La$_2$ZnInGaO$_7$ (P2/m), temperature: 300 by ML-DFT-r2SCAN -> directionally averaged lattice thermal conductivity κ$_l$ at 300 K for a monoisotopic composition (Peierls–Boltzmann equation, r2SCAN) 4 W/(m·K)
Ag$_2$CdSiTe$_4$ (I-4), temperature: 300 by ML-DFT-r2SCAN -> directionally averaged lattice thermal conductivity κ$_l$ at 300 K for a monoisotopic composition (Peierls–Boltzmann equation, r2SCAN) 0.8 W/(m·K)
Sr$_3$ScAs$_3$ (Cmce), at 300 K by ML-r²SCAN+rVV10 -> lattice contribution to thermal conductivity in the isotopically pure limit 1.6 W/(m·K)
HgIn$_{12}$O$_{19}$ (P3), at 300 K by ML-DFT-r2SCAN -> lattice contribution to thermal conductivity in the isotopically pure limit 4 W/(m·K)